Learned estimates of DFT results (not first-principles results):

[ML-r2SCAN] Al1 Au1 Cu6 [#187]: reflectance at 450 nm = 59.6 %